Estimates from a network trained on simulations for possibly hypothetical materials (not simulated directly)

chalcopyrite-type BeSiP2, missing P atom (VP) by ML-r2SCAN+rVV10 with HSE06 band edges (remark: further charges may be stable) => charge-state transition level (0/-1) referenced to the VBM 1.7 eV
tetragonal BeCdSi2P4 (I-4, No. 82), substitutional N on the P site (NP) by ML-r2SCAN with HSE06 band edges (remark: further charges may be stable) => charge-state transition level (0/-1) referenced to the VBM 1.9 eV
tetragonal CsNaS (P4/nmm, No. 129), missing Na atom (VNa) by ML-DFT-HSE06 (remark: further charges may be stable) => charge-state transition level (0/-1) referenced to the VBM 0.7 eV
alpha-trimagnesium diantimonide, substitutional Co on the Mg site (CoMg) by ML-r2SCAN+rVV10 with HSE06 band edges (remark: further charges may be stable) => charge-state transition level (0/-1) referenced to the VBM 0.4 eV